Estimated by a model fitted to DFT

## β-Si3N4, nearest-neighbor pair of a Sn_Si substitution and C substituting for Si
surrogate HSE06 results
binding energy (attraction positive) for C_Si(-2) + Sn_Si(0) → C_Si–Sn_Si(-2): 1.06 eV